Estimates, from a fitted model

# ML-estimated formation enthalpy [eV/atom]; ML-estimated bulk modulus B [GPa]
K4MnAs2Se8 is -0.79 18
MgNa$_2$O$_2$ is -2.12 75
NBr3 is 0.20 8.0
TiSe2S3 is -0.73 24
I-4 CsP4F13 is -2.59 8
TaRb$_2$F$_7$ is -3.37 19
La4P3 is -1.51 78
Im$\bar{3}$m NbSr is 0.23 33
NaAl0.6P0.4 is -0.39 31
CdRuBr5 is -0.66 15
BaNd₂FeSe₅ is -1.79 55
P-3m1 Co(LiO)2 is -1.78 90
YO$_3$Rh is -2.50 200
SnSb$_2$Pb$_2$O$_8$ is -1.56 64
Ag$_3$ZrCl$_7$ is -1.31 22
ZnSb2Pb2SO11 is -1.59 72
tellurium(IV) bromide is -0.39 10
Na$_2$H$_2$SO$_5$ is -1.72 32
InKCl$_4$ is -1.67 13
TlH$_3$ is 0.32 19
AsNO is -0.47 39
MnS$_2$O$_6$ is -1.63 32
diyttrium triselenide is -2.14 55
ScBr3 is -1.99 15